Surrogate-model predictions

ML-predicted r2SCAN+rVV10 run on P63/mmc Cr2AlC(0001) on Pm-3m KNiF3(100) (remark: this method failed a lab check: work of separation) finished: work of separation per unit area = 1.01 J/m2
ML-predicted r2SCAN+rVV10 run on rhombohedral GaF3 (01-12) with a trigonal SiO2 (10-10) overlayer finished: work of separation per unit area = 3.13 J/m2